Estimates, from a fitted model

Each compound, then its ML-estimated bandgap [electron volts]
BiI0.2Br0.8 | 0.24
CdSnSb0.4As1.6 | 0.22
Ho2Br6O9 | 3.86
TmAs0.6P0.4O4 | 6.22
Tb1.95Sm0.05O3 | 4.57
Fe2GeSe4 | 0.58
K3.84Rb0.16Ag9Sb4Se12 | 1.60
TlInO2 | 2.38